Properties predicted by machine learning for real and hypothetical materials (not simulated directly)

[ML-r²SCANh] Zn2Ti3O8 (C2/m, no. 12): static dielectric constant = 57.0
[ML-r²SCAN] BaMgPF (P4/nmm, no. 129): static dielectric constant = 12.8